The (111) surface of SrFeSi2O6 (P21/c) (from the bulk band edges) was studied in ML-r2SCAN+U, where its VBM depth below vacuum equals 5.0 eV.

Within ML-HSE06, the (201) facet of RuGd$_2$O$_5$ (C2) (from the bulk band edges) is found to have a VBM depth below vacuum of 5.6 eV.

Within ML-HSE06, the (010) facet of Mg$_2$Se$_3$ (Pnnm) (from the bulk band edges) is found to have a VBM depth below vacuum of 5.8 eV.

The (10-2) surface of CsCoPO4 (P21/c) (from the bulk band edges) was studied in ML-HSE06, where its VBM depth below vacuum equals 6.0 eV.

Within ML-HSE06, the (100) facet of MoGdO$_4$I (P$\bar{1}$) (from the bulk band edges) is found to have a VBM depth below vacuum of 7.1 eV.

The (0001) facet of TaGaPbSrO$_6$ (R3) (from the bulk band edges) was studied in ML-r2SCAN, where its VBM depth below vacuum equals 5.1 eV.

The (11$\bar{2}$0) facet of CaCs$_4$Br$_6$ (R$\bar{3}$c) (from the bulk band edges) was studied in ML-HSE06, where its VBM depth below vacuum equals 6.4 eV.

Within ML-HSE06, the (010) facet of GaBN$_2$ (Pna2$_1$) (from the bulk band edges) is found to have a VBM depth below vacuum of 6.7 eV.

Within ML-HSE06, the (001) surface of C4H4N2S2 (P21/c) (from the bulk band edges) is found to have a VBM depth below vacuum of 6.2 eV.

The (01$\bar{1}$2) facet of Ca$_3$P$_2$O$_8$ (R$\bar{3}$m) (from the bulk band edges) was studied in ML-HSE06, where its VBM depth below vacuum equals 7.8 eV.

Within ML-HSE06, the (001) facet of PuCuCl$_6$ (C2/m) (from the bulk band edges) is found to have a VBM depth below vacuum of 8.3 eV.

Within ML-HSE06, the (110) facet of HgMg$_2$S$_3$ (Cc) (from the bulk band edges) is found to have a VBM depth below vacuum of 6.9 eV.

The (01$\bar{1}$) facet of RhSbS (P$\bar{1}$) (from the bulk band edges) was studied in ML-r2SCAN+rVV10, where its VBM depth below vacuum equals 5.3 eV.

Within ML-r2SCAN, the (010) facet of VRbO$_3$ (Pbcm) (from the bulk band edges) is found to have a VBM depth below vacuum of 6.9 eV.

The (110) surface of SnF2 (Fm-3m) (from the bulk band edges) was studied in ML-HSE06, where its VBM depth below vacuum equals 6.3 eV.

The (101) facet of ordered Mg$_{0.25}$Zn$_{0.75}$S (I4/mmm) (from the bulk band edges) was studied in ML-r2SCAN, where its VBM depth below vacuum equals 5.8 eV.

The (011) facet of InSmO$_3$ (Aem2) (from the bulk band edges) was studied in ML-r2SCAN (remark: 4f levels left out), where its VBM depth below vacuum equals 5.8 eV.

The (10$\bar{1}$7) facet of Sr$_2$SbBr (R$\bar{3}$m) (from the bulk band edges) was studied in ML-r2SCAN, where its VBM depth below vacuum equals 3.5 eV.

The (001) surface of CaMnO3 (C2221) (from the bulk band edges) was studied in ML-r2SCAN+U, where its VBM depth below vacuum equals 6.6 eV.

The (113) facet of SnCoF$_4$ (P4/nmm) (from the bulk band edges) was studied in ML-HSE06, where its VBM depth below vacuum equals 6.8 eV.

Within ML-r2SCAN+rVV10, the (110) facet of Rb$_2$S$_3$ (Cmc2$_1$) (from the bulk band edges) is found to have a VBM depth below vacuum of 3.8 eV.

Within ML-HSE06, the (210) facet of BeSi$_2$B$_{12}$ (Pnma) (from the bulk band edges) is found to have a VBM depth below vacuum of 5.8 eV.

Within ML-r2SCAN, the (001) facet of Bi$_2$InO$_4$Br (P4/mmm) (from the bulk band edges) is found to have a VBM depth below vacuum of 7.1 eV.

The (011) facet of AlScMnS$_4$ (Imma) (from the bulk band edges) was studied in ML-r2SCAN, where its VBM depth below vacuum equals 4.7 eV.